Predictions of a model fitted to DFT for real and hypothetical materials:

formula	symmetry	method	remark	result
Na2NpO3	C2/m	ML-r2SCAN, quasi-harmonic to first order	-	r²SCAN orientation-averaged coefficient of linear thermal expansion at 300 K 17.2 ppm/°C
Sn in Ag at 650 K	-	ML-r2SCAN	-	free energy of grain boundary segregation -0.14 eV
CaNH	Pnma	ML-r2SCAN	-	shear elastic modulus 40.9 GPa
BaO (001) covered by K (110)	-	ML-r2SCAN+rVV10	this method failed a lab check	W_sep 0.19 J/m2
Na0.67P0.33O0.87N0.19 glass	-	ML-r2SCAN+rVV10	a learned potential made the glass	formation energy per atom -2.13 eV per atom
SrCe2ZnN4	Cmcm	ML-r2SCAN+rVV10	-	bulk modulus K 132 GPa
MgCo2Se4	Fd-3m	ML-r2SCAN	-	bulk modulus K 87 GPa
Be5PtZn6	Cmmm	ML-r2SCAN	-	predicted band gap 0.00 eV